Task: estimate the ML-r2SCAN+rVV10 with HSE06 band edges result for hexagonal C (0001) on AlN (10-10), lattice match 2 (remark: this method failed a lab check).
Answer: electron barrier height 3.63 eV

Q: What does ML-r2SCAN+rVV10 with HSE06 band edges give for YAg (100) on Ba2SnO4 (001) (remark: this method failed a lab check)?
A: The electron barrier height is 0.26 eV.

Task: estimate the ML-r2SCAN+rVV10 with HSE06 band edges result for Ni (100) on PtS (101) (remark: this method failed a lab check).
Answer: electron barrier height 0.77 eV

Q: What does ML-r2SCAN+rVV10 with HSE06 band edges give for WC (11-20) on Cu2ZnSiS4 (110) (remark: this method failed a lab check)?
A: The electron barrier height is 1.58 eV.

Q: What does ML-r2SCAN+rVV10 with HSE06 band edges give for Pm-3m ScRh3(100) on Pmn21 Ga3PSe4(110) (remark: this method failed a lab check)?
A: The electron barrier height is 1.05 eV.

Task: estimate the ML-r2SCAN+rVV10 with HSE06 band edges result for Fm-3m Co(111) on F-43m BAs(100) (remark: this method failed a lab check).
Answer: electron barrier height 1.39 eV

Q: What does ML-r2SCAN+rVV10 with HSE06 band edges give for Cs (110) on Rb2Se (110) (remark: this method failed a lab check)?
A: The electron barrier height is 0.17 eV.

Task: estimate the ML-r2SCAN+rVV10 with HSE06 band edges result for Cmcm CaAg(010) on C2/c Nb2O5(100) (remark: this method failed a lab check).
Answer: electron barrier height 0.27 eV

Task: estimate the ML-r2SCAN+rVV10 with HSE06 band edges result for V2AlC (0001) on Pb2ZrTiO6 (100) [perovskite (110)] (remark: this method failed a lab check).
Answer: electron barrier height 0.67 eV

Q: What does ML-r2SCAN+rVV10 with HSE06 band edges give for P63/mmc CuS(0001) on Immm Na2PtO2(001), fit 2 (remark: this method failed a lab check)?
A: The electron barrier height is 1.91 eV.

Q: What does ML-r2SCAN+rVV10 with HSE06 band edges give for Nb (110) on Sb2TeSe2 (0001) (remark: this method failed a lab check)?
A: The electron barrier height is -0.11 eV.

Task: estimate the ML-r2SCAN+rVV10 with HSE06 band edges result for Fm-3m Au(111) on R-3m KYS2(0001), fit 4 (remark: this method failed a lab check).
Answer: electron barrier height 2.99 eV

Task: estimate the ML-r2SCAN+rVV10 with HSE06 band edges result for Ag (111) on CaHI (001) (remark: this method failed a lab check).
Answer: electron barrier height 0.97 eV

Q: What does ML-r2SCAN+rVV10 with HSE06 band edges give for MnSb (10-10) on CaO (100) (remark: this method failed a lab check)?
A: The electron barrier height is 3.93 eV.

Task: estimate the ML-r2SCAN+rVV10 with HSE06 band edges result for P-6m2 TaN(10-10) on P63mc BeO(11-20) (remark: this method failed a lab check).
Answer: electron barrier height 5.58 eV

Task: estimate the ML-r2SCAN+rVV10 with HSE06 band edges result for Fe2B (101) on CuGaSe2 (110) (remark: this method failed a lab check).
Answer: electron barrier height 0.44 eV

Q: What does ML-r2SCAN+rVV10 with HSE06 band edges give for Fm-3m Ir(100) on P4/nmm NdOCl(001) (remark: this method failed a lab check; 4f levels left out)?
A: The electron barrier height is 2.63 eV.

Q: What does ML-r2SCAN+rVV10 with HSE06 band edges give for YAg (110) on Cd2TiO4 (010) (P21/c) (remark: this method failed a lab check)?
A: The electron barrier height is 0.19 eV.

Q: What does ML-r2SCAN+rVV10 with HSE06 band edges give for PdTe (0001) on Lu2Si2O7 (010), lattice match 3 (remark: this method failed a lab check)?
A: The electron barrier height is 4.06 eV.

Q: What does ML-r2SCAN+rVV10 with HSE06 band edges give for P63/mmc NiAs(10-11) on P212121 BeO2H2(101) (remark: this method failed a lab check)?
A: The electron barrier height is 2.81 eV.

Q: What does ML-r2SCAN+rVV10 with HSE06 band edges give for ErMg (110) on RuTe2 (110) (remark: this method failed a lab check; 4f levels left out)?
A: The electron barrier height is -0.36 eV.

Q: What does ML-r2SCAN+rVV10 with HSE06 band edges give for Al (100) on SrCl2 (111) (remark: this method failed a lab check)?
A: The electron barrier height is 2.64 eV.

Q: What does ML-r2SCAN+rVV10 with HSE06 band edges give for Mo2C (010) on Na3Sb (0001) (remark: this method failed a lab check)?
A: The electron barrier height is -0.31 eV.

Q: What does ML-r2SCAN+rVV10 with HSE06 band edges give for ErMg (100) on orthorhombic perovskite BaTiO3 (100) (remark: this method failed a lab check; 4f levels left out)?
A: The electron barrier height is 0.19 eV.

Q: What does ML-r2SCAN+rVV10 with HSE06 band edges give for Cu (100) on Ba3TiS5 (001) (remark: this method failed a lab check)?
A: The electron barrier height is 0.58 eV.

Q: What does ML-r2SCAN+rVV10 with HSE06 band edges give for Ag (111) on TbNiSb (100) (remark: this method failed a lab check; 4f levels left out)?
A: The electron barrier height is 0.17 eV.

Task: estimate the ML-r2SCAN+rVV10 with HSE06 band edges result for CaAg (001) on SrAgP (10-12) (remark: this method failed a lab check).
Answer: electron barrier height 0.67 eV

Q: What does ML-r2SCAN+rVV10 with HSE06 band edges give for Ag (111) on ZnSiO3 (110) (remark: this method failed a lab check)?
A: The electron barrier height is 1.82 eV.

Task: estimate the ML-r2SCAN+rVV10 with HSE06 band edges result for V (110) on HgF2 (111) (remark: this method failed a lab check).
Answer: electron barrier height -0.21 eV

Task: estimate the ML-r2SCAN+rVV10 with HSE06 band edges result for Hf3Te2 (001) on K3Sb (0001) (remark: this method failed a lab check).
Answer: electron barrier height 0.55 eV

Q: What does ML-r2SCAN+rVV10 with HSE06 band edges give for V5Si3 (110) on Sr2Ge (001) (remark: this method failed a lab check)?
A: The electron barrier height is 0.35 eV.

Task: estimate the ML-r2SCAN+rVV10 with HSE06 band edges result for Ru (0001) on SrMg2Sb2 (0001) (remark: this method failed a lab check).
Answer: electron barrier height 0.18 eV